ML-r2SCAN with HSE06 band edges gives interstitial Al in Ba2MgC6O6N6 [R-3] (in the growth that favours it most) (remark: further charges may be stable) a formation energy with Fermi level in mid gap of 4.96 eV.
ML-r2SCAN+rVV10 with HSE06 band edges predicts that an I-for-Te substitution (I_Te) in GaGeTe₃ [R3̄] (in the growth limit that most favours this defect) (remark: further charges may be stable) has a formation energy with Fermi level in mid gap of 1.00 eV.
ML-r2SCAN+rVV10 with HSE06 band edges gives a Na antisite on the Ag site (Na_Ag) in NaAg₃HfS₄ [P4̄3m] (in the growth limit that most favours this defect) (remark: further charges may be stable) a formation energy with Fermi level in mid gap of 0.24 eV.
ML-r2SCAN with HSE06 band edges predicts that Si on Al's site in Al2S3 [I41/amd] (in the growth that favours it most) (remark: further charges may be stable) has a formation energy with Fermi level in mid gap of 0.51 eV.
an ML model of the study of a defect (r2SCAN, against HSE06's band edges) predicts that Al on Ti's site in Sc2Ti2O7 [C2/m] (remark: further charges may be stable) has a defect's formation energy in mid-gap, under the growth that favours it of 0.29 eV.
an ML model of the study of a defect (r2SCAN+rVV10, against HSE06's band edges) predicts that Nd on Sn's site in MgBaSn2Sb4 [I-4] (remark: further charges may be stable) has a defect's formation energy in mid-gap, under the growth that favours it of 1.87 eV.
ML-r2SCAN with HSE06 band edges predicts that Mg on Cu's site in Cu2Ga2SeS3 [C2] (in the growth that favours it most) (remark: further charges may be stable) has a formation energy with Fermi level in mid gap of 0.62 eV.
ML-r2SCAN with HSE06 band edges gives interstitial Li in Sr2Ge [Pnma] (in the growth that favours it most) (remark: further charges may be stable) a formation energy with Fermi level in mid gap of 0.54 eV.
ML-r2SCAN with HSE06 band edges gives a Ti-for-Si substitution (Ti_Si) in Ca₄SiN₄ [P2₁/c] (in the growth limit that most favours this defect) (remark: further charges may be stable) a formation energy with Fermi level in mid gap of 0.13 eV.
ML-r2SCAN+rVV10 with HSE06 band edges predicts that H in an interstitial position (Hᵢ) in InSiSe₃ [C2/m] (in the growth limit that most favours this defect) (remark: further charges may be stable) has a formation energy with Fermi level in mid gap of 1.32 eV.
ML-r2SCAN with HSE06 band edges predicts that a Ge-for-As substitution (Ge_As) in FeAs₄ [C222₁] (in the growth limit that most favours this defect) (remark: further charges may be stable) has a formation energy with Fermi level in mid gap of 0.46 eV.
an ML model of the study of a defect (r2SCAN+rVV10, against HSE06's band edges, with one trapped carrier's self-interaction removed) gives a N-for-Te substitution (N_Te) in Te₇O₆F₃₀ [R3̄] (remark: further charges may be stable) a defect's formation energy in mid-gap, under the growth that favours it of 6.09 eV.
an ML model of the study of a defect (r2SCAN+rVV10, against HSE06's band edges) gives interstitial H in Bi2S3 [Pnma] (remark: further charges may be stable) a defect's formation energy in mid-gap, under the growth that favours it of 0.47 eV.
ML-r2SCAN+rVV10 with HSE06 band edges gives a Mg-for-In substitution (Mg_In) in Zn₂In₂S₅ [R3m] (in the growth limit that most favours this defect) (remark: further charges may be stable) a formation energy with Fermi level in mid gap of 0.10 eV.
ML-r2SCAN with HSE06 band edges predicts that an As antisite on the Ca site (As_Ca) in Ca₃As₂O₈ [R3̄m] (in the growth limit that most favours this defect) (remark: further charges may be stable) has a formation energy with Fermi level in mid gap of 1.90 eV.
ML-r2SCAN with HSE06 band edges gives Ge on P's site in FeP4 [P21/c] (in the growth that favours it most) (remark: further charges may be stable) a formation energy with Fermi level in mid gap of 0.77 eV.
ML-r2SCAN with HSE06 band edges gives a P-for-Si substitution (P_Si) in scandium pyrosilicate [C2/m] (in the growth limit that most favours this defect) (remark: further charges may be stable) a formation energy with Fermi level in mid gap of -0.26 eV.
ML-r2SCAN with HSE06 band edges predicts that F vacancy in CsLiF2 [I4/mcm] (in the growth that favours it most) (remark: further charges may be stable) has a formation energy with Fermi level in mid gap of -0.78 eV.
ML-r2SCAN+rVV10 with HSE06 band edges gives a Re-for-Al substitution (Re_Al) in GaAlSb₂ [I4̄2d] (in the growth limit that most favours this defect) (remark: further charges may be stable) a formation energy with Fermi level in mid gap of 2.66 eV.
ML-r2SCAN with HSE06 band edges predicts that a Si antisite on the Be site (Si_Be) in Mn₂BeSi₃ [I4₁md] (in the growth limit that most favours this defect) (remark: further charges may be stable) has a formation energy with Fermi level in mid gap of 0.93 eV.
ML-r2SCAN+rVV10 with HSE06 band edges gives a C-for-I substitution (C_I) in Te₂PI₇ [Pmn2₁] (in the growth limit that most favours this defect) (remark: further charges may be stable) a formation energy with Fermi level in mid gap of 3.39 eV.
ML-r2SCAN with HSE06 band edges predicts that S in an interstitial position (Sᵢ) in niobia [C2/c] (in the growth limit that most favours this defect) (remark: further charges may be stable) has a formation energy with Fermi level in mid gap of -0.18 eV.
ML-r2SCAN with HSE06 band edges predicts that a Hg antisite on the Rh site (Hg_Rh) in HgRh₂Se₄ [Fd3̄m] (in the growth limit that most favours this defect) (remark: further charges may be stable) has a formation energy with Fermi level in mid gap of 1.41 eV.
ML-r2SCAN with HSE06 band edges predicts that H on O's site in K3VO3S [P21/m] (in the growth that favours it most) (remark: further charges may be stable) has a formation energy with Fermi level in mid gap of 1.11 eV.